formula & symmetry & method & density of states at the Fermi level [per eV per atom] \\
\hline
U5Nb3S & P63/mcm & ML-r²SCAN & 1.26 \\
Ti2Cu4Pd5Au4 & Imm2 & ML-r²SCAN & 0.387 \\